Machine-learning estimates for real and hypothetical materials (not simulated directly)

According to ML-r2SCAN with HSE06's shift, melt-quenched amorphous In–La–O–N (23.5 at.% In, 17.7 at.% La, 52.9 at.% O and 5.9 at.% N) (remark: a learned potential made the glass; this method failed a lab check) has a predicted Tauc gap of 2.75 eV.